A fitted model's guesses for known or invented materials:

Task: estimate the ML-r2SCAN+rVV10 result for Sn$_7$Au$_6$Si$_3$P$_{12}$ (R3, No. 146).
Answer: mean electron effective mass 0.230 m_e

Q: What does ML-r²SCAN give for a neutral vacant cadmium site in Be$_3$CdSe$_4$ (P-43m, No. 215) (Cd-rich growth conditions)?
A: The formation energy is 3.05 eV.

Task: estimate the ML-r²SCAN result for Ac$_4$N$_3$(100) surface (Cmmm, No. 65).
Answer: surface energy 0.51 J/m2

Task: estimate the ML-r²SCAN result for IrSr$_4$O$_6$ (R-3c, No. 167).
Answer: mean linear thermal expansion at 300 K 12.0 ppm/K

Task: estimate the ML-r²SCAN result for an amorphous SiO$_2$/HfO$_2$ gate stack with 75% V–25% Sn oxide dipole layer (remark: a learned potential made the glass; this method failed a lab check; the HfO2 is largely crystalline).
Answer: threshold shift -0.178 V

Task: estimate the ML-HSE06 result for Cu$_4$Mg$_3$Ba$_2$Tl$_2$O$_{12}$ (I4/mmm, No. 139).
Answer: predicted band gap 1.68 eV

Task: estimate the ML-HSE06 result for fluorine replacing oxygen in PbPt$_3$C$_2$O$_8$ (P2$_1$2$_1$2$_1$, No. 19) (remark: further charges may be stable).
Answer: transition level above valence band (+1/0) 1.25 eV

Q: What does ML-GW (G0W0 from r2SCAN) give for La$_4$CaSr$_3$O$_{10}$ (P3$_2$21, No. 154)?
A: The predicted band gap is 5.56 eV.

Q: What does ML-HSE06, on the structure from r2SCANh give for CdNa$_2$GeS$_4$ (Pmn2$_1$, No. 31)?
A: The electronic permittivity in HSE06 is 4.02.

Q: What does ML-r2SCAN+rVV10 give for the ML PdSe$_2$/TaC(100) interface?
A: The unrelaxed work of separation is 1.49 J/m².

Task: estimate the ML-r²SCAN result for In$_2$CuLiTe$_4$ (I-4, No. 82).
Answer: mean lattice thermal conductivity with one isotope of each element at 300 K by the Boltzmann equation in r2SCAN 5.7 W/(m K)

Q: What does ML-r2SCAN with HSE06's shift give for amorphous (ZrO$_2$)$_{0.47}$(GeO$_2$)$_{0.35}$(HfO$_2$)$_{0.18}$ (remark: a learned potential made the glass; this method failed a lab check)?
A: The predicted Tauc gap is 5.20 eV.

Q: What does ML-r2SCAN+rVV10 give for amorphous Al51Hf32Si17 oxide (remark: a learned potential made the glass)?
A: The Young's modulus is 134 GPa.

Q: What does ML-HSE06 give for H11C17O6F5 (P1)?
A: The electronic permittivity is 2.52.

Task: estimate the ML-r2SCAN+rVV10 result for MgLa$_8$Ge$_{10}$Te$_8$ (P-3m1, No. 164).
Answer: plasma frequency 2.36 eV

Q: What does ML-r2SCAN and r2SCAN+rVV10 give for Ga$_2$GeTe (I-42d, No. 122)?
A: The static dielectric constant is 16.4.